Estimates from a network trained on simulations for known or invented materials (not simulated directly)

When amorphous Zr20.1Nb11.3O68.6 is calculated with ML-r2SCAN with HSE06's shift (remark: a learned potential made the glass; this method failed a lab check), the predicted E_Tauc is 4.37 eV. When tetragonal BeHg3S4 in P42/mcm is calculated with ML-r2SCAN and r2SCAN+rVV10, the static k value is 20.6. We ran ML-r2SCAN meta-GGA on orthorhombic LuNdO6Pr2 in Ibca and found that its ε_∞ (r2SCAN) is 3.99. When amorphous SiSeS (atomic ratio Si:Se:S = 22:56:22) is calculated with an ML model of a learned potential, the dens. is 2.93 g cm⁻³. When monoclinic AsKSSe in Cc is calculated with ML-r2SCAN meta-GGA, the high-frequency dielectric constant is 5.07. When triclinic C18H24Te2 in P-1 is calculated with ML-r2SCAN+rVV10, the effective mass of a hole (m*_h) is 3.6 m0. When the (100) facet of monoclinic La7Pt5 in C2/m is calculated with ML-r2SCAN meta-GGA, the surface energy per unit area is 0.73 J/m². When the AuAl2 (111)/1L-PtS2 junction is calculated with ML-r2SCAN+rVV10 with HSE06 band edges (remark: this method failed a lab check), the φ_Bn is 1.02 eV.